At the ML-DFT-r2SCAN level, Pd3Zr2 (space group P-6m2) shows a Poisson ratio of 0.390.
According to ML-DFT-r2SCAN, Au3Cu6La6Pd2Pt (space group Pmm2) has a Poisson ratio of 0.388.
According to ML-DFT-r2SCAN, Al4GeN3Ti8 (space group P-3m1) has a Poisson ratio of 0.211.
According to ML-DFT-r2SCAN, Ca2Ge2Mn (space group C2/m) has a Poisson ratio of 0.192.
According to ML-r2SCAN+rVV10, Al4Au13Cu2Rh26 (space group P-1) has a Poisson ratio of 0.351.
According to ML-DFT-r2SCAN, AlO4V (space group Cmmm) has a Poisson ratio of 0.262.
According to ML-DFT-r2SCAN, Al6Ca2Nd2Pt3Si4 (space group I4/mmm) has a Poisson ratio of 0.248.
According to ML-DFT-r2SCAN, CaPd4Sc (space group Pmmm) has a Poisson ratio of 0.355.
According to ML-DFT-r2SCAN, HgO6TeZn2 (space group R3) has a Poisson ratio of 0.370.
According to ML-DFT-r2SCAN, AgCa6InPt2Sr (space group P-4m2) has a Poisson ratio of 0.310.
According to ML-DFT-r2SCAN, La4Hf6Zn2NiPd7 (space group P-4m2) has a Poisson ratio of 0.397.
According to ML-DFT-r2SCAN, BiCaTeO6 (space group P-31c) has a Poisson ratio of 0.292.
At the ML-DFT-r2SCAN level, Sr2Zn3Ge (space group Fmmm) shows a Poisson ratio of 0.239.
At the ML-DFT-r2SCAN level, Mg6Ni4ScY6Zn3 (space group Pm) shows a Poisson ratio of 0.323.
According to ML-DFT-r2SCAN, Ti6RhPt (space group I4/mmm) has a Poisson ratio of 0.306.
According to ML-r2SCAN+U, MnO6SrTi2 (space group P4_2mc) has a Poisson ratio of 0.262.
According to ML-DFT-r2SCAN, PdAl6Ge2 (space group P-62m) has a Poisson ratio of 0.368.
At the ML-DFT-r2SCAN level, Al8Au3Y3 (space group C2/m) shows a Poisson ratio of 0.277.
At the ML-DFT-r2SCAN level, B4DyFe4 (space group P1) shows a Poisson ratio of 0.234.
According to ML-DFT-r2SCAN, CdCu2O2Se2Sn (space group Fmm2) has a Poisson ratio of 0.365.
According to ML-r2SCAN+rVV10, HgTi2 (space group C2/m) has a Poisson ratio of 0.326.
According to ML-DFT-r2SCAN, AlGaSr (space group Pnma) has a Poisson ratio of 0.193.
At the ML-r2SCAN+rVV10 level, C4H10BrNO3 (space group P21) shows a Poisson ratio of 0.324.
According to ML-DFT-r2SCAN, AlIrP (space group Pnma) has a Poisson ratio of 0.341.
According to ML-r2SCAN+rVV10, Mg3Mo6N11Sb3 (space group Fmm2) has a Poisson ratio of 0.256.
According to ML-DFT-r2SCAN, As2Ba6Cd (space group P-62m) has a Poisson ratio of 0.299.
At the ML-DFT-r2SCAN level, Co9P5Sr (space group P6_3/mmc) shows a Poisson ratio of 0.267.
At the ML-DFT-r2SCAN level, Cd3Cl2O2 (space group P2_1/c) shows a Poisson ratio of 0.366.
At the ML-r2SCAN+rVV10 level, Ca2PtSi (space group R3m) shows a Poisson ratio of 0.327.
At the ML-DFT-r2SCAN level, Pt3V2 (space group R-3m) shows a Poisson ratio of 0.327.
According to ML-DFT-r2SCAN, HgLi2S3SnTe (space group Cm) has a Poisson ratio of 0.319.
At the ML-DFT-r2SCAN level, Co5GeMn6 (space group P-1) shows a Poisson ratio of 0.254.